Estimates, from a fitted model

# ML-estimated shear modulus [GPa]; ML-estimated heat conductivity [W m⁻¹ K⁻¹]; ML-estimated volume per atom [Å³]
MnNiO2: 71 9.9 9.95
Ni4Sb7.79Sn4.21: 40.2 24.8 22.8
Li2Sr1.78K0.22La3O10: 48.9 1.65 13.89
Na2Ta4Se11: 15.6 1.11 23.8
Ta0.94Re0.06: 78 33.5 17.85
Ca3FeSb2P: 30.8 1.41 25.0
ZnGa4Te5Se2: 21.4 1.94 28.5
HfBr3.6Cl0.4: 6.8 0.70 32.2